# Predictions of a model fitted to DFT for possibly hypothetical materials

* Ca4ZrGa5 (space group P4/mmm): ML-r2SCAN C_abs/V of a small sphere in water (700–1350 nm) 5.5 μm²/μm³
* GaAg₂Ir₃ (space group P4/mmm): ML-r2SCAN C_abs/V of a small sphere in water (700–1350 nm) 4.4 μm²/μm³
* W₅Ta₃ (space group Immm): ML-r2SCAN C_abs/V of a small sphere in water (700–1350 nm) 4.4 μm²/μm³
* La₂Sr₃Zr (space group C2/m): ML-r2SCAN C_abs/V of a small sphere in water (700–1350 nm) 6.1 μm²/μm³